Rough figures, taken from calculations and perturbed at random.

For interstitial H in α-Al2O3 (R-3c), the E(1+/1-) - E_VBM expected from approximate r²SCAN is 5.21 eV.
The approximate PBE0 number for the E(1-/2-) - E_VBM of the complex formed by carbon at the oxygen position and indium at the gallium position in beta-gallium oxide is about 4.28 eV.
Method: approximate r²SCAN; property: E(0/2-) - E_VBM; structure: the complex formed by nitrogen at an interstitial site and nitrogen at an interstitial site in 4H-silicon carbide; value: 1.90 eV.
For a system consisting of the complex formed by scandium at the hafnium position and a vacancy on the oxygen sublattice in ordered Hf₀.₅Zr₀.₅O₂ (Pc, an ordered alloy), the approximate HSE06 E(2+/1+) - E_VBM is 0.8 eV.
The approximate HSE06 functional places the E(1+/0) - E_VBM for the complex formed by germanium at the gallium position and a vacancy on the nitrogen sublattice in gallium nitride at 2.78 eV.
For the complex formed by aluminum at the hafnium position and titanium at the hafnium position in o-hafnium oxide (Pca2₁), approximate HSE06 gives the E(2-/3-) - E_VBM as 5.12 eV.
